{"formula": "monolayer PtS2 supported on TiSe2", "xc": "ML-r2SCAN+rVV10 with HSE06 band edges", "remark": "this method failed a lab check", "electron barrier [eV]": 1.18}
{"formula": "monolayer WSSe (S side down) on Ti2CCl2", "xc": "ML-r2SCAN+rVV10 with HSE06 band edges", "remark": "this method failed a lab check", "electron barrier [eV]": 0.72}
{"formula": "monolayer MoSe2 supported on Tl(0001)", "xc": "ML-r2SCAN+rVV10 with HSE06 band edges", "remark": "this method failed a lab check", "electron barrier [eV]": 0.36}
{"formula": "monolayer BiOI supported on NbSe2", "xc": "ML-r2SCAN+rVV10 with HSE06 band edges", "remark": "this method failed a lab check", "electron barrier [eV]": 0.89}
{"formula": "monolayer MoSe2 supported on PdTe2", "xc": "ML-r2SCAN+rVV10 with HSE06 band edges", "remark": "this method failed a lab check", "electron barrier [eV]": 0.92}
{"formula": "monolayer h-BN on NiAl(110)", "xc": "ML-r2SCAN+rVV10 with HSE06 band edges", "remark": "this method failed a lab check", "electron barrier [eV]": 3.43}
{"formula": "monolayer Bi2Se3 supported on ZrC(100)", "xc": "ML-r2SCAN+rVV10 with HSE06 band edges", "remark": "this method failed a lab check", "electron barrier [eV]": -0.85}
{"formula": "monolayer PbI2 on VS2", "xc": "ML-r2SCAN+rVV10 with HSE06 band edges", "remark": "this method failed a lab check", "electron barrier [eV]": 1.37}
{"formula": "monolayer MoSe2 supported on HfN(100)", "xc": "ML-r2SCAN+rVV10 with HSE06 band edges", "remark": "this method failed a lab check", "electron barrier [eV]": 0.45}
{"formula": "monolayer HfSe2 supported on TiC(100)", "xc": "ML-r2SCAN+rVV10 with HSE06 band edges", "remark": "this method failed a lab check", "electron barrier [eV]": 0.24}
{"formula": "monolayer PtS2 supported on Os(0001)", "xc": "ML-r2SCAN+rVV10 with HSE06 band edges", "remark": "this method failed a lab check", "electron barrier [eV]": 1.26}
{"formula": "monolayer GeS supported on Pb(111)", "xc": "ML-r2SCAN+rVV10 with HSE06 band edges", "remark": "this method failed a lab check", "electron barrier [eV]": 0.83}
{"formula": "monolayer MoS2 supported on Ta2Se", "xc": "ML-r2SCAN+rVV10 with HSE06 band edges", "remark": "this method failed a lab check", "electron barrier [eV]": 0.15}
{"formula": "monolayer Bi2Se3 supported on Ag(100)", "xc": "ML-r2SCAN+rVV10 with HSE06 band edges", "remark": "this method failed a lab check", "electron barrier [eV]": -0.89}
{"formula": "monolayer GeS on Zn(0001)", "xc": "ML-r2SCAN+rVV10 with HSE06 band edges", "remark": "this method failed a lab check", "electron barrier [eV]": 0.91}
{"formula": "monolayer Bi2Te3 supported on Ni(111)", "xc": "ML-r2SCAN+rVV10 with HSE06 band edges", "remark": "this method failed a lab check", "electron barrier [eV]": -0.73}
{"formula": "monolayer PtTe2 on CoSi2(110)", "xc": "ML-r2SCAN+rVV10 with HSE06 band edges", "remark": "this method failed a lab check", "electron barrier [eV]": 0.89}
{"formula": "monolayer GaSe supported on TiN(100)", "xc": "ML-r2SCAN+rVV10 with HSE06 band edges", "remark": "this method failed a lab check", "electron barrier [eV]": 0.26}
{"formula": "monolayer HfSe2 supported on Ta(110)", "xc": "ML-r2SCAN+rVV10 with HSE06 band edges", "remark": "this method failed a lab check", "electron barrier [eV]": 0.30}
{"formula": "monolayer BiOI supported on PdTe2", "xc": "ML-r2SCAN+rVV10 with HSE06 band edges", "remark": "this method failed a lab check", "electron barrier [eV]": -0.06}
{"formula": "monolayer GeS supported on PdTe2", "xc": "ML-r2SCAN+rVV10 with HSE06 band edges", "remark": "this method failed a lab check", "electron barrier [eV]": 1.44}
{"formula": "monolayer PdSe2 supported on NiAl(110)", "xc": "ML-r2SCAN+rVV10 with HSE06 band edges", "remark": "this method failed a lab check", "electron barrier [eV]": 1.02}
{"formula": "monolayer WSi2N4 supported on VSe2", "xc": "ML-r2SCAN+rVV10 with HSE06 band edges", "remark": "this method failed a lab check", "electron barrier [eV]": 2.17}
{"formula": "monolayer MoS2 supported on Pd(100)", "xc": "ML-r2SCAN+rVV10 with HSE06 band edges", "remark": "this method failed a lab check", "electron barrier [eV]": 0.94}